Surrogate-model predictions for real and hypothetical materials:

When RaBON (space group R-3c) is calculated with ML-r2SCAN, the shear modulus is 21 GPa.
When C8H7Co2O6P (space group Cc) is calculated with ML-r²SCAN+rVV10, the average electron effective mass is 19 m0.
We ran ML-r²SCAN+rVV10 on Sc3SbTe2 (space group Immm) and found that its bulk modulus B is 70 GPa.
We ran ML-r²SCAN+D3 on amorphous Ga35Te42S23 (remark: a learned potential made the glass) and found that its formation energy E_f is -0.4 eV atom⁻¹.
We ran ML-r²SCAN+rVV10 on YSiTe3 (space group P-31m, no. 162) and found that its shear modulus is 14 GPa.
We ran an ML model of a dielectric-dependent hybrid + spin-orbit coupling on PbTiO3/Sr0.5Pb0.5ZrO3, (001) orientation, at the in-plane lattice constant of SrZr0.25Sn0.75O3 (remark: this method failed a lab check) and found that its valence band lineup (first layer measured from the second layer) is 0.1 eV.
We ran ML-r²SCAN with HSE06's shift on melt-quenched amorphous Sb51Se22Ge14Te13 (remark: a learned potential made the glass; this method failed a lab check) and found that its estimated Tauc-plot optical bandgap is 0.4 eV.
We ran ML-r2SCAN on an isolated Y solute atom in Nb (space group P6/mmm, no. 191) and found that its enthalpy of solution from the pure element is 1.3 eV.
When 1L-MoS2/PtTe2 is calculated with ML-r²SCAN+rVV10 with HSE06 band edges (remark: this method failed a lab check), the n-type SBH is 0.4 eV.
We ran ML-r2SCAN on a NbSn2 contact on β-Ga2O3 (100) and found that its interfacial energy is 0.9 J/m².
We ran ML-HSE06 + spin-orbit coupling on Al0.5Ga0.5As0.3125P0.6875/In0.125Al0.375Ga0.5As on InP(001) (remark: this method failed a lab check) and found that its conduction band lineup (second layer measured from the first layer) is 0.1 eV.
We ran ML-r2SCAN on an intermetallic Ag9Zn2Ga(110) slab (space group P4/mmm, no. 123) and found that its surface energy per unit area is 1.0 J/m².
We ran ML-r2SCAN on intermetallic La2IrPd (space group Amm2, no. 38) and found that its shear modulus is 21 GPa.
We ran ML-r2SCAN on a-Al2O3 covered by Cd3Si (remark: a learned potential made the glass; this method failed a lab check) and found that its Φm,eff is 3.9 eV.
We ran ML-r2SCAN on Li3CrH2O2 (space group Cmmm, no. 65) and found that its shear modulus is 64 GPa.
We ran ML-r²SCAN+rVV10 on V_Te^0 in Sb2PTe2 (space group C2/m, no. 12) (Te-rich chemical potentials) and found that its E_f is 1.1 eV.
When hexagonal Ti3Se4 (10-10) on top of AlB2-type YSi2 (11-20) is calculated with ML-r²SCAN+rVV10 (remark: this method failed a lab check), the work per unit area to separate the interface into two free surfaces is 1.2 J/m².
When intermetallic Ba4Cu3Zn (space group Pmm2, no. 25) is calculated with ML-r2SCAN, the shear modulus is 8 GPa.
When In0.3125Al0.6875P/In0.3125Al0.6875As0.6875P0.3125, (001) orientation, at the in-plane lattice constant of AlAs0.8125Sb0.1875 is calculated with ML-HSE06 + spin-orbit coupling (remark: this method failed a lab check), the valence band lineup (first layer measured from the second layer) is -0.2 eV.
When P63/mmc BN(0001) on R-3c LaAlO3(10-14) is calculated with ML-r²SCAN+rVV10 (remark: this method failed a lab check), the work per unit area to separate the interface into two free surfaces is 0.4 J/m².
When V_Ga^0 in intermetallic Ga2Ir (space group I41/amd, no. 141) (Ga-rich chemical potentials) is calculated with ML-r2SCAN, the E_f is 1.0 eV.
We ran ML-r2SCAN on intermetallic Fe2Co2In (space group R-3m, no. 166) and found that its bulk modulus B is 153 GPa.
When TlCu3NiS4O (space group P1) is calculated with ML-r2SCAN, the estimated VBM–CBM gap is 0.0 eV.
When C14H16F4O3 (space group P-1, no. 2) is calculated with ML-r²SCAN+rVV10, the estimated VBM–CBM gap is 3.9 eV.